Source of all values: a machine-learned model estimating the named method's output, not calculations or measurements. Some random noise has been added.

For a single B vacancy in the first coordination shell of the Ru_B substitutional defect in bulk hexagonal BN, the binding energy (neutral pair relative to its separate neutral parts, positive if bound) expected from surrogate HSE06 is 3.8 eV.
Method: surrogate HSE06; property: defect binding energy (pair and separate parts all uncharged, positive means bound); structure: substitutional Fe on the In site and the Zn vacancy side by side in InGaZnO4; value: about 1.1 eV.
If surrogate HSE06 is used for the first-neighbour pair formed by one Li atom in place of a host B atom and the Ti interstitial in bulk hexagonal BN, the resulting neutral binding energy (referenced to the two isolated neutral defects, positive if pairing is favoured) is about 7.5 eV.
Surrogate HSE06 | the Ti interstitial as a nearest neighbour of the C interstitial in zinc-blende GaAs | neutral-pair binding energy (positive when the pair is more stable than its separate neutral parts) | 2.6 eV
Note on monoclinic ZrO2 with Mg occupying one Zr site sitting right next to the Pd_i defect: pair binding strength (energy by which the neutral pair lies below its separate neutral constituents) with surrogate HSE06 is 5.6 eV.
